CaGa₂Se₄ in No. 70 was studied in ML-HSEsol, where its predicted energy band gap equals 3.1 eV.
Within ML-r2SCAN+rVV10, amorphous Ge–As–Te–Se (6 at.% Ge, 29 at.% As, 37 at.% Te and 28 at.% Se) (remark: a learned potential made the glass) is found to have a Young's modulus of elasticity of 17 GPa.